# Surrogate-model predictions for materials that may not exist (not first-principles results)

When MgY2O4 (3 1 0) in Fd-3m, cubic is calculated with ML-r2SCAN, the specific surface energy is 1.23 J/m².
When Au2Rh2In3 (0 0 1) in I4/mmm, tetragonal is calculated with ML-r2SCAN, the specific surface energy is 0.71 J/m².
We ran ML-r²SCAN+rVV10 on BiCu2 (10-12) in P63/mmc, hexagonal and found that its specific surface energy is 0.74 J/m².
When the (0001) surface of Mg2CdSeO6 in R3 is calculated with ML-r2SCAN, the specific surface energy is 0.94 J/m².
We ran ML-r²SCAN+rVV10 on B5AsN4 (0 0 1) in P1, triclinic and found that its specific surface energy is 0.17 J/m².
We ran ML-r2SCAN on ZnHf4C2P (11-21) in P-6m2, hexagonal and found that its specific surface energy is 1.91 J/m².
We ran ML-r²SCAN+U on Rb7Cu3S19 (1 0 0) in C2, monoclinic and found that its specific surface energy is 0.17 J/m².
When GaIn4Ta2Zr3 (1 1 1) in P4/mmm, tetragonal is calculated with ML-r²SCAN+rVV10, the specific surface energy is 1.74 J/m².
When the (0001) surface of Ti3Zn8Sn in P3m1 is calculated with ML-r2SCAN, the specific surface energy is 1.18 J/m².
We ran ML-r²SCAN+U on MoAl2ScO6 (0001) in R-3m, rhombohedral and found that its specific surface energy is 1.70 J/m².
We ran ML-r²SCAN+rVV10 on the (111) surface of La12Cd3Ni6AgIr3 in I-4m2 and found that its specific surface energy is 1.05 J/m².
We ran ML-r²SCAN+rVV10 on Ga2InS4 (3 1 0) in Imm2, orthorhombic and found that its specific surface energy is 0.51 J/m².